A machine-learned model estimated all of the following values to approximate the stated functional; they are not calculations or measurements. Some random noise has been added.

According to surrogate hybrid DFT (HSE06), the binding energy (energy cost of separating the pair) for neutral pair from neutral constituents for a defect pair of an Au interstitial and a W interstitial in ZnSe (zinc(II) selenide) equals 1.28 eV.
Modelling Y at the Hf position next to Y at the Zr position in HZO (No. 7, an ordered alloy) with surrogate hybrid DFT (HSE06), one finds that the binding energy (positive if they attract) (between neutral defects) is about 0.5 eV.
The surrogate hybrid DFT (HSE06) number for the pair binding energy of a defect pair in ML MoSe₂ with a single Mo vacancy next to La occupying one Mo site (remark: all defects neutral) is 1.2 eV.
[surrogate hybrid DFT (HSE06)] The binding energy (positive if they attract) (between neutral defects) for C replacing Al adjacent to Na at an interstitial site in B3 AlAs is 0.46 eV.
We consider the Mo vacancy in ML MoTe₂ after capturing the Zn adatom, for which the surrogate hybrid DFT (HSE06) neutral-pair binding energy (positive when the pair is more stable than its separate neutral parts) is 2.78 eV.
